ML-r2SCAN + spin-orbit coupling gives orthorhombic BiCa4SbTe in I2_12_12_1 a k-linear spin-splitting coefficient of the valence band of 0.1292 eV Å.
ML-r2SCAN + spin-orbit coupling predicts that orthorhombic Mo2SF2 in Cmcm has a k-linear spin-splitting coefficient of the valence band of 0.0000 eV Å.
ML-r2SCAN + spin-orbit coupling gives rhombohedral Sn4LiNa3Sb2As6 in R3 a k-linear spin-splitting coefficient of the valence band of 0.3816 eV Å.
ML-r2SCAN + spin-orbit coupling gives triclinic V2LaLi3O6 in P1 a k-linear spin-splitting coefficient of the valence band of 0.0711 eV Å.
ML-r2SCAN + spin-orbit coupling gives monoclinic Li2UO6Te in P2_1/c a k-linear spin-splitting coefficient of the valence band of 0.0000 eV Å.
ML-r2SCAN + spin-orbit coupling gives CsAsSe2 in Pbca a k-linear spin-splitting coefficient of the valence band of 0.0000 eV Å.
ML-r2SCAN + spin-orbit coupling predicts that monoclinic SnSrRb2Cl6 in P2_1/c has a k-linear spin-splitting coefficient of the valence band of 0.0000 eV Å.
ML-r2SCAN + spin-orbit coupling predicts that Pb2CuO2I2 in C2/m has a k-linear spin-splitting coefficient of the valence band of 0.0000 eV Å.
ML-r2SCAN + spin-orbit coupling predicts that monoclinic Ce3CaBa2As6 in C2/c has a k-linear spin-splitting coefficient of the valence band of 0.0000 eV Å.
ML-r2SCAN + spin-orbit coupling predicts that triclinic C13H11Br2NO2S in P-1 has a k-linear spin-splitting coefficient of the valence band of 0.0000 eV Å.
ML-r2SCAN + spin-orbit coupling gives Ba2WO5 in Cmcm a k-linear spin-splitting coefficient of the valence band of 0.0000 eV Å.
ML-r2SCAN + spin-orbit coupling gives tetragonal H8C7SeF24 in I4 a k-linear spin-splitting coefficient of the valence band of 0.0635 eV Å.
ML-r2SCAN + spin-orbit coupling gives monoclinic Rb4HO2F in P2/m a k-linear spin-splitting coefficient of the valence band of 0.0000 eV Å.
ML-r2SCAN + spin-orbit coupling predicts that monoclinic Mg8SiGeS12 in C2/m has a k-linear spin-splitting coefficient of the valence band of 0.0000 eV Å.
ML-r2SCAN + spin-orbit coupling gives rhombohedral Be2PbK2F8 in R-3m a k-linear spin-splitting coefficient of the valence band of 0.0000 eV Å.
ML-r2SCAN + spin-orbit coupling gives orthorhombic Bi3InAc4Cs8Te16 in Pmn2_1 a k-linear spin-splitting coefficient of the valence band of 0.1748 eV Å.
ML-r2SCAN + spin-orbit coupling predicts that monoclinic MnRb2P2Se6 in P2_1/c has a k-linear spin-splitting coefficient of the valence band of 0.0000 eV Å.
ML-r2SCAN + spin-orbit coupling gives monoclinic SnHgI4 in C2/m a k-linear spin-splitting coefficient of the valence band of 0.0000 eV Å.
ML-r2SCAN + spin-orbit coupling gives monoclinic barium tetrahydroaluminate in C2/m a k-linear spin-splitting coefficient of the valence band of 0.0000 eV Å.
ML-r2SCAN + spin-orbit coupling predicts that MgBeTe2 in P2/m has a k-linear spin-splitting coefficient of the valence band of 0.0000 eV Å.
ML-r2SCAN + spin-orbit coupling gives rhombohedral AuSr2O2Cl in R-3m a k-linear spin-splitting coefficient of the valence band of 0.0000 eV Å.
ML-r2SCAN + spin-orbit coupling gives rhombohedral V2Ba2SrO8 in R-3m a k-linear spin-splitting coefficient of the valence band of 0.0000 eV Å.
ML-r2SCAN + spin-orbit coupling predicts that monoclinic Al2LiNaTe4 in Cm has a k-linear spin-splitting coefficient of the valence band of 0.1946 eV Å.
ML-r2SCAN + spin-orbit coupling gives C5H4CoN3O in Pnma a k-linear spin-splitting coefficient of the valence band of 0.0000 eV Å.